Estimated by a model fitted to DFT

monoclinic HfO2 (P21/c), Lu on Hf's site next to interstitial Ni | ML-HSE06 hybrid DFT | pair binding energy ((Lu_Hf-Ni_i)^-1 formed from Lu_Hf^-1 + Ni_i^0, energy cost of separating the pair) 0.21 eV
3C-SiC (#216), Ru hopping between interstitial positions, 1+ charge state | surrogate r2SCAN meta-GGA | migration barrier 2.15 eV